Predictions of a model fitted to DFT for known or invented materials (not simulated directly).

amorphous 37.9La₂O₃·62.1SiO₂ was studied in an ML model of a learned potential, where its density equals 4.79 g/cm³.